Neural-network predictions for materials that may not exist (not simulated directly)

We ran an ML model of the study of adsorption in HSE06+D4 (starting from r²SCAN+rVV10's structures) on the (001) Mg$_{2}$Zr$_{3}$Zn surface [P4mm] and found that its H* adsorption energy ΔE$_{ads}$ (hybrid DFT, HSE06+D4) is -0.4 eV. When a silicon dopant on an aluminum site (Si$_{\mathrm{Al}}$) in Sr$_{3}$AlAs$_{3}$ [Cmce] is calculated with ML-HSE (remark: further charges may be stable), the (-/0) CTL above the VBM is 1.5 eV.